Estimates, from a fitted model

For each compound: ML-estimated linear thermal expansion coefficient [10⁻⁶/K]; ML-estimated thermal conductivity [W/(m K)]; ML-estimated mean atomic volume [Å³]; ML-estimated melting point T_m [K]; ML-estimated enthalpy of formation from the elements [eV/atom]
PbNi0.94As0.06O3: 10.0, 3.67, 11.8, 1378, -1.1
Nd5Ga4: 14.0, 2.07, 26, 1282, -0.63
TlSrBr3: 29.7, 0.407, 34, 770, -1.8
NaC4SO3F9: 32.8, 1.09, 13.4, 274, -1.7
Y2Tl2Mo: 12.3, 8.6, 24, 1473, -0.33
Dy2Cu2O5: 6.1, 3.30, 13.2, 1975, -2.5
Mn0.76Zn0.24O: 9.9, 6.3, 11.3, 1814, -2.0
Ca3H4S2O11: 15.6, 2.07, 11.0, 1027, -2.2
Zn0.44Cu1.56: 17.1, 206, 12.2, 1189, -0.08
TlZn2InS4: 9.9, 1.47, 23, 1172, -0.79
Pt0.86Ir0.14: 8.7, 43.2, 14.9, 1851, 0.05
NbTe3: 13.8, 8.8, 27, 1326, -0.43
Pt0.89Ir0.11 (Fm-3m): 8.8, 46.5, 14.9, 1913, 0.04
BaGd2O4: 11.7, 1.76, 16.2, 2295, -3.6
Sb3Cl8: 31.5, 0.70, 29, 364, -0.9
Ca5Bi3 (P63/mcm): 18.6, 1.34, 32, 1585, -0.9